compound & space group & method & remark & ω_max(Γ) [cm-1] \\
\hline
CuWO4 & C2/c & ML-r2SCANh & without LO-TO splitting & 943 \\